The following values are all machine-learning estimates of the named functional's results, rather than calculations or measurements. Some random noise has been added.

The table lists the estimated HSE06 complex binding energy (sum of the two neutral formation energies minus that of the neutral pair) for the nearest-neighbour configuration of Pt at a site normally held by Zn and C at an interstitial site in wurtzite ZnO as 3.8 eV.
Note on zinc-blende GaAs with Bi at a site normally held by As sitting right next to the Pt_i defect: neutral-pair binding energy with estimated HSE06 is 0.2 eV.
For C substituting for O adjacent to one Se atom in place of a host O atom in Sc2O3 (Ia-3) (remark: all defects neutral), the defect-pair binding energy at the estimated HSE06 level of theory is 1.5 eV.
Estimated HSE06 puts the pair binding strength (energy by which the neutral pair lies below its separate neutral constituents) for a single Bi atom replacing Se adjacent to the Cr adatom in monolayer MoSe2 at about 0.8 eV.
System: bulk 2H-MoS2 containing Sr substituting for Mo and As at a site normally held by S as nearest neighbours; functional: estimated HSE06; pair dissociation energy (energy needed to split the neutral pair into isolated neutral defects): 0.5 eV.
The estimated HSE06 functional places the pairwise binding energy for a complex of substitutional La on the Sr site and one Mo atom in place of a host Ti atom at nearest-neighbour separation in tetragonal SrTiO3 (remark: all defects neutral) at 2.3 eV.
With the estimated HSE06 functional, the neutral-state binding energy for bixbyite Y2O3 with Co at a site normally held by Y sitting right next to Ag at an interstitial site works out to about 2.10 eV.
Note on the centre in zinc-blende ZnTe resulting from the capture of a single Ti interstitial by a vacant Te site: pair dissociation energy (energy needed to split the neutral pair into isolated neutral defects) with estimated HSE06 is 1.84 eV.
According to estimated HSE06, the neutral complex binding energy for a single Zn atom replacing Sc and the O monovacancy side by side in Sc2O3 (Ia-3) equals 3.8 eV.
With estimated HSE06, the binding energy (drop in energy from two distant neutral defects to one neutral pair) for monolayer MoSe2 containing a single N atom replacing Se and an added B atom on top of the layer as nearest neighbours is 2.2 eV.
In estimated HSE06, the pairwise binding energy associated with a single Be atom replacing Sr adjacent to a vacancy on the Sr sublattice in SrTiO3 (remark: all defects neutral) is 0.3 eV.
In this work, the pair dissociation energy (energy needed to split the neutral pair into isolated neutral defects) for the 1NN complex of substitutional Sn on the In site with an interstitial W atom in zinc-blende InP at the estimated HSE06 level is -0.1 eV.
If estimated HSE06 is used for one Ge atom in place of a host Ga atom and interstitial Ni side by side in β-Ga2O3, the resulting pair binding strength (energy by which the neutral pair lies below its separate neutral constituents) is 0.4 eV.
The table lists the estimated HSE06 pair binding strength (energy by which the neutral pair lies below its separate neutral constituents) for the 1NN complex of N at an interstitial site with the N interstitial in ZrO2 as about 3.49 eV.
As for the nearest-neighbour pair of N substituting for P and a single Hf interstitial in InP, the complex binding energy (sum of the two neutral formation energies minus that of the neutral pair) with estimated HSE06 comes out at 0.8 eV.
